Surrogate-model predictions

When Pd(001) deposited on C54-structured TiSi2(001) is calculated with ML-r²SCAN+rVV10 (remark: this method has passed no lab check, and failed one on pairs that react), the separation work is 4.47 J/m².
When a rhombohedral Sr2NI(0001)/rhombohedral Al2O3(0001) junction is calculated with ML-r²SCAN+rVV10, the ideal work of separation (W_sep) is 0.27 J/m².
We ran ML-r²SCAN+rVV10 on a fluorite CaF2(110)/tetragonal Ba2TiSi2O8(110) junction and found that its ideal work of separation (W_sep) is 1.31 J/m².
We ran ML-r²SCAN+rVV10 on an orthorhombic FeAl3Si2(001)/cubic BaO(100) junction (remark: this method failed a lab check: work of separation) and found that its ideal work of separation (W_sep) is 1.36 J/m².
We ran ML-r²SCAN+rVV10 on W(110) deposited on Ti-terminated Ti5Si3(10−11) (remark: this method has passed no lab check, and failed one on pairs that react) and found that its separation work is 4.18 J/m².
We ran ML-r²SCAN+rVV10 on Pm-3m ZrRu(111) on R-3m RbSmO2(0001) (remark: this method failed a lab check: work of separation) and found that its ideal work of separation (W_sep) is 0.58 J/m².
When Pbam PbZrO3(001) on Pa-3 PtAs2(100) is calculated with ML-r²SCAN+rVV10, the ideal work of separation (W_sep) is 1 J/m².
When Ir(001) deposited on Li2O(110) is calculated with ML-r²SCAN+rVV10 (remark: this method failed a lab check: a work of adhesion's change between two substrates), the separation work is 1.72 J/m².
When a monoclinic SrNb2O6(101)/rhombohedral UO2F2(0001) junction is calculated with ML-r²SCAN+rVV10, the ideal work of separation (W_sep) is 0.43 J/m².
We ran ML-r²SCAN+rVV10 on a tetragonal TaAs(103)/tetragonal Mo5Si3(100) junction and found that its ideal work of separation (W_sep) is 3.17 J/m².
We ran ML-r²SCAN+rVV10 on a cubic RuAl(110)/β-Mo2N(101) junction and found that its ideal work of separation (W_sep) is 4.75 J/m².
When C2/m Ni3Sn4(100) on I-42d CuGaSe2(101) is calculated with ML-r²SCAN+rVV10 (remark: this method failed a lab check: work of separation), the ideal work of separation (W_sep) is 1.56 J/m².